Formula; Symmetry; Case; Theory; Remark; Result
K₂Ti₃CoSi₃O₁₃; P-42m; -; ML-r2SCAN+rVV10; without LO-TO splitting; highest-frequency Γ mode without LO–TO splitting 1054 cm^-1
GaAs0.5Sb0.5/Al0.4375Ga0.5625As0.25Sb0.75 on InP(001); -; -; ML-HSE06+SOC; this method failed a lab check; CBO (second layer relative to the first layer) 0.51 eV
Cs3Y(PO4)2; P21; N on O's site, in the growth that favours it most; ML-r2SCAN with HSE06 band edges; further charges may be stable; formation energy with the Fermi level at midgap 1.81 eV
Fe₆Co; C2/m; -; ML-r2SCAN, from the Fermi surface; -; mean intraband plasma frequency 6.19 eV
In₀.₉₃₇₅Al₀.₀₆₂₅As₀.₂₅P₀.₇₅–In₀.₁₈₇₅Al₀.₇₅Ga₀.₀₆₂₅As₀.₈₁₂₅Sb₀.₁₈₇₅ heterointerface on InP(110); -; -; ML-HSE06+SOC; this method failed a lab check; CBO (second layer relative to the first layer) 0.59 eV
amorphous SiO₂/HfO₂ with a mixed-oxide dipole layer (50% In, 50% Sn); -; -; ML-DFT (r2SCAN); "a learned potential made the glass; this method failed a lab check; the HfO2 is largely crystalline"; gate threshold voltage shift -0.083 V
CsVOF₃; Pbam; -; ML-r2SCAN+U; -; modulus of rigidity 16.8 GPa
calcium carbonate; R-3c; -; ML-hybrid DFT (HSE06); -; high-frequency dielectric constant 2.53
Ba₆MnRu₅O₁₅; Pbam; neutral O monovacancy, O-rich; ML-DFT (r2SCAN); -; defect formation enthalpy ΔH_f 3.70 eV
Ru with Hf in solid solution (450 K); -; -; ML-DFT (r2SCAN); -; Gibbs energy of GB segregation -0.49 eV
CaGe4Ga6; P-6m2; -; ML-DFT (r2SCAN); -; estimated band-gap energy 0.00 eV
Fm-3m NiSi2(110) on R-3m Bi2Se3(0001); -; -; ML-r2SCAN+rVV10; this method failed a lab check; interfacial work of separation 0.39 J m-2
CaF₂(111) (Fm-3m) on Bi₂S₃(100) (Pnma); -; -; ML-r2SCAN+rVV10; this method failed a lab check; interfacial work of separation 0.26 J m-2
Mo₃FeRh₂N; Fd-3m; -; ML-hybrid DFT (HSE06); -; estimated band-gap energy 0.00 eV
amorphous SiO2/HfO2 with an oxide layer of 75% La and 25% Ba; -; -; ML-DFT (r2SCAN); "a learned potential made the glass; this method failed a lab check; the HfO2 is largely crystalline"; gate threshold voltage shift -0.889 V
CeNb; P6₃/mmc; (10-10) surface plane; ML-DFT (r2SCAN); -; work function Φ 2.79 eV
Na2PtS2; Immm; temperature: 300; ML-r2SCAN+rVV10; -; lattice contribution to the thermal conductivity at room temperature (directional average, single isotope per element, r2SCAN + BTE) 6.0 W/m·K
RbZnSbSe₃; P2₁/c; (10-1) surface plane; ML-r2SCAN+rVV10; -; surface energy per unit area 0.27 J m-2
Co₃Be/a-HfO₂ stack; -; -; ML-DFT (r2SCAN); a learned potential made the glass; unrelaxed work of separation 2.59 J m-2
Ta₄SiSn; P4/mcc; (221) surface plane; ML-DFT (r2SCAN); -; work function Φ 4.15 eV
Na₄CdOF₄; I4/mmm; -; ML-hybrid DFT (HSE06); -; high-frequency dielectric constant 2.36
film of a-Si₀.₅Y₀.₅O₁.₅N₀.₁₇ on 4H-SiC; -; -; ML-r2SCAN with hybrid band edges; "a learned potential made the glass; this method failed a lab check"; electron barrier height 1.51 eV
AuSn₂Bi₃; Cc; -; ML-r2SCAN+rVV10; -; E_form 0.08 eV/atom
amorphous Si71Ta29 oxynitride with 27% N; -; -; an ML model of a learned potential; -; dens. 4.07 g/cc